Approximate values from a learned model for known or invented materials (not calculations)

When KTl2In3F12 (R-3m) is calculated with ML-r²SCAN shifted to the HSE06 gap+SOC, the Abbe value is 39.
We ran ML-r²SCAN+U shifted to the HSE06 gap on MnY2TiO6 (P21/c) and found that its Abbe value is 17.